Neural-network predictions for materials that may not exist (not first-principles results):

AsLiN2 (space group I-42d) by ML-GW (G₀W₀@r2SCAN) -> estimated band gap 5.10 eV
AgCuSnTe4Zn (space group I-4), Al on the Sn site, in the growth limit that most favours this defect by ML-r2SCAN+rVV10 with HSE06 band edges (remark: further charges may be stable) -> formation energy with Fermi level in mid gap 0.09 eV
KTaOBr4 (space group C2) by ML-r2SCAN+rVV10 -> mean electron mass 1.68 electron masses
CrO6W (space group P21/c) by ML-r2SCAN -> mean electron mass 1.42 electron masses
a-Si24.3Zn18.3O38.5N18.9 by ML-r2SCAN with HSE06's shift (remark: a learned potential made the glass; this method failed a lab check) -> estimated Tauc gap 3.91 eV
Bi4Mn5Pt2 (space group F-43m) by ML-r2SCAN -> energy of formation -0.22 eV per atom
AsZr2 (space group P4/nmm), (110) surface plane by ML-r2SCAN+rVV10 -> work function 3.62 eV
FeOSe (space group P21/c) by ML-r2SCAN -> hole mass 1.96 m_e
YRh5 contact to 3C-SiC (001) by ML-r2SCAN with HSE06 band edges (remark: this method failed a lab check) -> electron barrier 0.58 eV
In0.5625Ga0.4375As0.625P0.375/InGaAs (62.5% In) interface grown on InP(001) by ML-HSE06+SOC (remark: this method failed a lab check) -> hole barrier from the first layer into the second -0.13 eV
Zr8Sn3CO24 (space group Cmcm), (010) surface, from the bulk band edges by ML-r2SCAN+rVV10 -> ionization potential 7.68 eV
LaO4SrTi (space group P21212) by ML-r2SCAN+U -> shear modulus 61 GPa
cubic AlP (110)/cubic YNiBi (110) heterojunction by ML-r2SCAN+rVV10 with HSE06 band edges -> valence offset (film less substrate) -1.46 eV
Be-doped Cu at 650 K by ML-r2SCAN -> free energy of segregation to grain boundaries -0.40 eV
a-Hf28.8Zr7.6O45.2N18.4 by ML-r2SCAN+rVV10 (remark: a learned potential made the glass) -> formation energy -3.10 eV/atom
GaIS (space group Pnma), Zn on the Ga site by an ML model of the study of a defect (r2SCAN+rVV10, against HSE06's band edges, with one trapped carrier's self-interaction removed) (remark: further charges may be stable) -> defect's formation energy in mid-gap, under the growth that favours it 0.48 eV